Calculated results with some random noise added

approximate HSE06 run on α-Al2O3, Mg in place of one Al atom beside Ga substituting for Al finished: thermodynamic charge transition level (+1/0) from the valence band = 0.25 eV
approximate HSE06 run on monoclinic HfO2, Nb on Hf's site next to interstitial O (remark: the host may rearrange around Nb_Hf–O_i(-3)) finished: -2/-3 level relative to the VBM = 4.87 eV
approximate HSE06 run on monoclinic ZrO2 (P21/c), Ga on Zr's site next to interstitial F (remark: Ga_Zr–F_i(+1) can rearrange into a lower defect; a lower state of Ga_Zr–F_i(+1) may be missing) finished: +1/0 level, VBM-referenced = 0.46 eV